Rough figures, taken from calculations and perturbed at random.

Modelling vacancy-mediated Ru diffusion on the Au sublattice in gold with approximate r²SCAN, one finds that the migration barrier (in all three dimensions) is about 1.50 eV.
The migration barrier (within the (0 0 1) plane) for Cl migration by the interstitial mechanism in ZrO2 (P42/nmc, tetragonal, charge -1) (remark: The r2SCAN search in the smaller supercell gave a path whose top lies 0.7 eV above this path's highest saddle in that same cell; With this defect the whole of the smaller supercell can distort from the tetragonal structure, and fall in r2SCAN by 1.8 eV; The lowest form's or the saddle's largest moves, in the smaller cell and then in HSE06, add up to over 0.8 Å, so HSE06's value is less sure), according to approximate r²SCAN, is about 1.27 eV.
Within approximate r²SCAN, the migration barrier (in all three dimensions) for diffusion of interstitial Na in bixbyite yttrium oxide (q=+1) comes to 1.1 eV.
What does approximate HSE give for the migration barrier (along [1 0 1]) of diffusion of interstitial vanadium in monoclinic zirconia (q=+2, unpaired electrons: 3)? 2.5 eV.
Our approximate HSE estimate of the migration barrier (within the (0 0 1) plane) for diffusion of interstitial Sn in hexagonal boron nitride (q=0, unpaired electrons: 2) is about 0.1 eV.
Going by approximate r²SCAN, the migration barrier (within the (0 0 1) plane) for diffusion of interstitial Cl in tetragonal tin monoxide (q=+1) should be about 0.7 eV.
The approximate r²SCAN functional places the migration barrier (along [0 0 1]) for diffusion of interstitial Sb in zircon-type ZrSiO₄ (q=+3) at about 1.9 eV.
Note on P migration by the interstitial mechanism in HfSiO4 (I41/amd, zircon-type, charge -1): migration barrier (along [0 0 1]) with approximate r²SCAN is 1.09 eV.
According to approximate HSE, the migration barrier (in all three dimensions) for diffusion of interstitial Cu in bixbyite indium oxide (q=+2, unpaired electrons: 1) equals 0.6 eV.
In approximate r²SCAN, the migration barrier (along [0 0 1]) associated with diffusion of interstitial Sn in α-quartz silica (q=+2) (remark: The lowest form's or the saddle's largest moves, in the smaller cell and then in HSE06, add up to over 0.8 Å, so HSE06's value is less sure) is 0.37 eV.
Applied to vacancy-mediated S diffusion on the O sublattice in monoclinic hafnium oxide (q=0), approximate r²SCAN gives the migration barrier (within the (1 0 0) plane) as about 3.3 eV.
